{"formula": "Mg4Pd3Ag", "sg": "R-3m", "xc": "ML-r2SCAN meta-GGA", "shear modulus [GPa]": 31.6}
{"formula": "Gd4C5", "sg": "No. 55", "case": "Vac_Gd migration, path: the easiest", "xc": "ML-r2SCAN on a learned potential's paths", "migration barrier [eV]": 1.72}
{"formula": "Sc2Te2Se", "sg": "No. 36", "xc": "ML-r2SCAN+rVV10", "predicted band gap [eV]": 0.58}
{"formula": "junction between β-AlInxGa1−xO3 (x = 0.5) and β-AlGaO3, strained to β-Al0.25Ga1.75O3 (010)", "xc": "an ML model of a dielectric-dependent hybrid + spin-orbit coupling", "remark": "this method failed a lab check", "electron barrier from the first layer into the second [eV]": 1.12}
{"formula": "tetragonal WSi2(001) grown on WC-type MoP(0001), fit 3", "xc": "ML-r2SCAN+rVV10", "remark": "this method failed a lab check", "work of separation [J/m²]": 5.12}
{"formula": "Al4S", "sg": "No. 87", "xc": "ML-r2SCAN+rVV10", "energy of formation [eV per atom]": -0.16}
{"formula": "junction between CdTe and Zn0.1875Mg0.8125S0.3125Se0.6875, strained to InP (001)", "xc": "ML-HSE06 + spin-orbit coupling", "remark": "this method failed a lab check", "electron barrier from the first layer into the second [eV]": 0.39}
{"formula": "Bi in the Ni matrix (T = 850 K)", "xc": "ML-r2SCAN meta-GGA", "free energy of segregation to grain boundaries [eV]": -1.14}
{"formula": "Co2O3", "sg": "R-3c", "case": "(0001) surface", "xc": "ML-r2SCAN+U", "ionization potential [eV]": 5.73}
{"formula": "LaAl3C3", "sg": "No. 187", "xc": "ML-r2SCAN meta-GGA", "hole mass [m_e]": 0.54}
{"formula": "C18H16F4N2", "sg": "No. 2", "xc": "ML-r2SCAN+rVV10", "predicted band gap [eV]": 3.24}
{"formula": "Sr3ZnRu2O9", "sg": "P21/c", "xc": "ML-r2SCAN meta-GGA", "remark": "without LO-TO splitting", "top optical phonon [cm⁻¹]": 774}
{"formula": "Sr3Ca3Y2S12", "sg": "No. 11", "xc": "ML-r2SCAN+rVV10", "remark": "without LO-TO splitting", "top optical phonon [cm⁻¹]": 475}
{"formula": "SrPb", "sg": "No. 123", "xc": "ML-r2SCAN meta-GGA", "bulk modulus [GPa]": 32.9}
{"formula": "B-Ti glass (24 at.% Ti, balance B)", "xc": "ML-r2SCAN meta-GGA", "remark": "a learned potential made the glass", "density [g/cm³]": 4.75}
{"formula": "rhombohedral InBO3(10-11) grown on cubic SrO(100)", "xc": "ML-r2SCAN+rVV10 with HSE06 band edges", "valence offset (film less substrate) [eV]": -1.63}
{"formula": "AlN(000-1) with a ScGa2 overlayer", "xc": "ML-r2SCAN with HSE06 band edges", "remark": "this method failed a lab check", "electron barrier [eV]": 2.04}
{"formula": "CeCuS2", "sg": "No. 62", "xc": "ML-r2SCAN+rVV10", "mean lattice thermal conductivity with one isotope of each element at 300 K by the Boltzmann equation in r2SCAN [W/(m K)]": 1.44}
{"formula": "CuNi14CoTh16P32", "sg": "No. 8", "case": "neutral P vacancy defect (Vac_P), phosphorus chemical potential at its upper limit", "xc": "ML-r2SCAN meta-GGA", "defect formation energy [eV]": 1.26}
{"formula": "La3ZnSi8Pd3Se", "sg": "No. 1", "xc": "ML-r2SCAN meta-GGA", "energy of formation [eV per atom]": -0.75}
{"formula": "LiScSi2O6", "sg": "No. 15", "xc": "ML-r2SCANh", "electronic permittivity": 2.89}
{"formula": "CaPdPb2", "sg": "Cmcm", "case": "Pb and Pd on each other's sites, charge: 0", "xc": "ML-r2SCAN meta-GGA", "energy to exchange two nearby atoms [eV]": 1.18}
{"formula": "Te-Si-Ge glass (18 at.% Si and 16 at.% Ge, balance Te)", "xc": "ML-r2SCAN with HSE06's shift", "remark": "a learned potential made the glass; this method failed a lab check", "predicted Tauc gap [eV]": 0.77}
{"formula": "copper scandium oxide", "sg": "No. 166", "case": "(01-12) face", "xc": "an ML model of the study of adsorption in HSE06+D4 (starting from r2SCAN's structures)", "adsorption energy of OH by HSE06+D4 [eV]": 0.77}